Surrogate-model predictions

compound & method & remark & interfacial work of separation [J m-2] \\
\hline
NbN(10-10) [P-6m2] on a FeAl6(100) [Cmcm] substrate & ML-predicted r2SCAN+rVV10 & - & 2.32 \\
ScAl3(110) [Pm-3m] on a Bi2Ru2O7(110) [Fd-3m] substrate & ML-predicted r2SCAN+rVV10 & - & 4.07 \\
Ba2ZrO4(001) [I4/mmm] on a MgSiAs2(001) [I-42d] substrate & ML-predicted r2SCAN+rVV10 & - & 1.01 \\
Fm-3m NaCl(110) on Pnma CaTiO3(001) & ML-predicted r2SCAN+rVV10 & - & 0.87 \\
Pt(111) [Fm-3m] on a SiC2N4(110) [Pn-3m] substrate & ML-predicted r2SCAN+rVV10 & this method failed a lab check: work of separation & 0.4 \\
Ru(0001) [P63/mmc] on a PtS2(0001) [P-3m1] substrate & ML-predicted r2SCAN+rVV10 & this method failed a lab check: work of separation & 2.04 \\
Fm-3m Pd(110) on Pnma CaTiO3(001) & ML-predicted r2SCAN+rVV10 & this method failed a lab check: work of separation & 1.39 \\
I4/mcm Pt3Ge(101) on P4/mcc NbTe4(100) & ML-predicted r2SCAN+rVV10 & - & 1.34 \\
Ag(001) coating on TaN(11−20) (ε-TaN type) & ML-predicted r2SCAN+rVV10 & this method has passed no lab check, and failed one on pairs that react & 1.3 \\
Fm-3m CaSe(100) on P63/mmc Li3As(10-11) & ML-predicted r2SCAN+rVV10 & - & 0.82 \\
TiAl3(112) [I4/mmm] on a Pd4S(001) [P-421c] substrate & ML-predicted r2SCAN+rVV10 & - & 4.24 \\
Pm-3m HoHg(100) on Fd-3m Si(110) & ML-predicted r2SCAN+rVV10 & this method failed a lab check: work of separation & 3.21 \\
CuAl2(110) [I4/mcm] on a PdCoO2(0001) [R-3m] substrate & ML-predicted r2SCAN+rVV10 & - & 5.67 \\
La(100) [Fm-3m] on a Mg(10-11) [P63/mmc] substrate & ML-predicted r2SCAN+rVV10 & - & 1.55 \\
WB2(0001) [P63/mmc] on a Ca4As2O(103) [I4/mmm] substrate & ML-predicted r2SCAN+rVV10 & this method failed a lab check: work of separation & 2.45 \\
Yb(111) [Fm-3m] on a BaF2(111) [Fm-3m] substrate & ML-predicted r2SCAN+rVV10 & this method failed a lab check: work of separation & 0.57 \\
Sn(100) [I41/amd] on a Mo(100) [Im-3m] substrate & ML-predicted r2SCAN+rVV10 & - & 3.8 \\
Fm-3m Fe3Si(100) on Fm-3m TiN(100) & ML-predicted r2SCAN+rVV10 & - & 3.13 \\
Mo(111) [Im-3m] on a Sr2NI(0001) [R-3m] substrate & ML-predicted r2SCAN+rVV10 & this method failed a lab check: work of separation & 0.75 \\
NdS(100) [Fm-3m] on a CaMg2Sb2(0001) [P-3m1] substrate & ML-predicted r2SCAN+rVV10 & this method failed a lab check: work of separation & 0.82 \\
NdSe2(100) [P21/c] on a PrOCl(001) [P4/nmm] substrate & ML-predicted r2SCAN+rVV10 & - & 0.8 \\
Co(10-10) [P63/mmc] on a Ni5Ge3(110) [C2] substrate & ML-predicted r2SCAN+rVV10 & - & 3.41 \\
CuAu(101) on Y2Si2O7(111) (thortveitite structure) & ML-predicted r2SCAN+rVV10 & this method failed a lab check: a work of adhesion's change between two substrates & 0.71 \\
NiMnSb(100) [F-43m] on a Gd3BiO3(100) [C2/m] substrate & ML-predicted r2SCAN+rVV10 & this method failed a lab check: work of separation & 1.77 \\
Fd-3m PrMg2(100) on F-43m GaSb(100) & ML-predicted r2SCAN+rVV10 & this method failed a lab check: work of separation & 2.35 \\
Hf2Ge(112) [I4/mcm] on a NbPd3(112) [I4/mmm] substrate & ML-predicted r2SCAN+rVV10 & - & 3.98 \\
ZnGeO3(0001) [R-3] on a BaF2(111) [Fm-3m] substrate & ML-predicted r2SCAN+rVV10 & - & 0.64 \\
Fm-3m Co2FeAl(111) on F-43m ZnS(110) & ML-predicted r2SCAN+rVV10 & this method failed a lab check: work of separation & 1.79 \\
Ga(010) coating on rock salt-structured KBr(001) & ML-predicted r2SCAN+rVV10 & this method failed a lab check: a work of adhesion's change between two substrates & 0.33 \\
P63/mmc CuS(0001) on P-6m2 TaN(11-20) & ML-predicted r2SCAN+rVV10 & - & 2.59 \\
YZn(110) [Pm-3m] on a Sr3SiO5(110) [P4/ncc] substrate & ML-predicted r2SCAN+rVV10 & this method failed a lab check: work of separation & 1.29 \\
CoAl(110) [Pm-3m] on a TaP(101) [I41md] substrate & ML-predicted r2SCAN+rVV10 & - & 3.43 \\